Estimates for ideal, clean interfaces

Cd(0001) on SrMoO3(110) (cubic perovskite structure)
functional: surrogate r²SCAN+rVV10
remark: this method has passed no lab check, and failed one on pairs that react
work of separation W_sep: 0.79 J/m²

cubic Mo(111)/orthorhombic Cu₂MgSiSe₄(010)
functional: surrogate r²SCAN+rVV10
remark: this method failed a lab check: work of separation
work of separation W_sep: 2.21 J/m²

P4/mmm TiAl(101) on P3221 SiO2(01-11)
functional: surrogate r²SCAN+rVV10
remark: this method failed a lab check: work of separation
work of separation W_sep: 2.21 J/m²

cubic TbAs(100)/cubic Rb₂Se(111)
functional: surrogate r²SCAN+rVV10
remark: this method failed a lab check: work of separation
work of separation W_sep: 0.37 J/m²